Learned estimates of DFT results for real and hypothetical materials (not simulated directly):

We ran ML-r²SCAN+rVV10 with HSE06 band edges on Na2Te(111) on top of MnF2(110) and found that its valence band discontinuity ΔE_v (positive if higher in Na2Te) is 1.93 eV.

When hexagonal ZnS(0001)A [4H polytype] on top of BaNiO3(10-10) is calculated with ML-r²SCAN+rVV10 with HSE06 band edges, the valence band discontinuity ΔE_v (positive if higher in ZnS) is 0.12 eV.

When GaAs(110) on top of MgAl2C2(0001) is calculated with ML-r²SCAN+rVV10 with HSE06 band edges, the valence band discontinuity ΔE_v (positive if higher in GaAs) is -0.09 eV.

We ran ML-r²SCAN+rVV10 with HSE06 band edges on R-3 CaPtF6(10-11) on Pna21 ZnSiN2(010) and found that its valence band discontinuity ΔE_v (positive if higher in CaPtF6) is -1.84 eV.

We ran ML-r²SCAN+rVV10 with HSE06 band edges on ZnAl2Te4(100) on top of cubic GeTe(110) and found that its valence band discontinuity ΔE_v (positive if higher in ZnAl2Te4) is -1.40 eV.

When P63/mmc MoTe2(0001) on P-4m2 AlInP2(100) [zincblende (110)], fit 2 is calculated with ML-r²SCAN+rVV10 with HSE06 band edges, the valence band discontinuity ΔE_v (positive if higher in MoTe2) is 0.55 eV.

When TlI(010) on top of GaF3(01-12) is calculated with ML-r²SCAN+rVV10 with HSE06 band edges, the valence band discontinuity ΔE_v (positive if higher in TlI) is 6.72 eV.

When Fm-3m Na2Te(110) on Fd-3m Ge(110), fit 3 is calculated with ML-r²SCAN+rVV10 with HSE06 band edges, the valence band discontinuity ΔE_v (positive if higher in Na2Te) is -1.92 eV.